{"formula": "Y4SnAsSe2", "sg": "#160", "xc": "ML-r2SCAN+rVV10", "reflectivity for light of wavelength 650 nm [%]": 34.4}